formula & symmetry & case & theory & remark & result \\
\hline
magnesium iron gallium telluride Mg$_{3}$Fe$_{2}$Ga$_{4}$Te$_{12}$ & I$\bar{4}$2m & - & ML-DFT-HSE06 & - & estimated VBM–CBM gap 1.29 eV \\
BaAl$_{2}$(P$_{2}$O$_{7}$)$_{2}$ & P$\bar{1}$ & Mg dopant on an Al site (Mg$_{\mathrm{Al}}$) & ML-r²SCAN with HSE06 band edges & further charges may be stable & (-1/0) thermodynamic transition level above the valence band edge 1.79 eV \\
barium calcium sulfide BaCaS$_{2}$ & C2/m & (010) face, from the bulk band edges & ML-r²SCAN+rVV10 & - & ionization potential 4.50 eV \\
gold tantalum fluoride Au$_{2}$TaF$_{3}$ & C2/c & - & ML-DFT-r2SCAN & - & plasma frequency 3.14 eV \\
amorphous Ba0.7Mg0.3O1 on GaN & - & - & ML-r²SCAN with hybrid band edges & a learned potential made the glass; this method failed a lab check & electron tunneling barrier 1.07 eV \\
H$_{16}$C$_{16}$NClO$_{3}$ & P$\bar{1}$ & - & ML-r²SCAN+rVV10 & - & CBM effective mass 9.1 m0 \\
AgCuHgSiS$_{4}$ & I$\bar{4}$ & Sn dopant on a Cu site (Sn$_{\mathrm{Cu}}$) & ML-DFT-HSE06 & further charges may be stable & (0/+1) thermodynamic transition level above the valence band edge 1.44 eV \\
monolayer HfS2 on CoSi2(110) & - & - & ML-r²SCAN+rVV10 & - & unrelaxed work of separation W$_{sep}$ 0.53 J/m^2 \\
a-Mo$_{46}$Mg$_{27}$N$_{27}$ & - & - & ML-DFT-r2SCAN & a learned potential made the glass; the modulus is about 15% above a fully relaxed glass's & Young's modulus (Y) 141 GPa \\
lithium ytterbium chloride LiYb$_{2}$Cl$_{5}$ & C2/c & (11$\bar{2}$) face, from the bulk band edges & ML-DFT-HSE06 & - & ionization potential 4.94 eV \\
yttrium zinc antimonide Y$_{4}$ZnSb$_{2}$ & I$\bar{4}$2d & - & ML-r²SCAN+rVV10 & - & plasma frequency 1.21 eV \\
BaNi4 & P4/n & - & ML-DFT-r2SCAN & - & K$_{0}$ 69 GPa \\
trigonal MgI$_{2}$(0001)/trigonal SnSe$_{2}$(0001) & - & - & ML-r²SCAN+rVV10 with HSE06 band edges & - & valence band discontinuity ΔE$_{v}$ (positive if higher in MgI$_{2}$) -0.33 eV \\
Na26Fe6Mo2O25 & P21/c & neutral O vacancy, O-rich & ML-r²SCAN+U & - & energy of formation 4.84 eV \\
Zr$_{4}$Sb$_{2}$MnMoSe$_{16}$ & C2/m & - & ML-r²SCAN+rVV10 & - & formation enthalpy -0.98 eV atom⁻¹ \\
Ga$_{2}$Cu$_{10}$Ag$_{3}$Au intermetallic & P4/mmm & - & ML-DFT-r2SCAN & - & plasma frequency 7.03 eV \\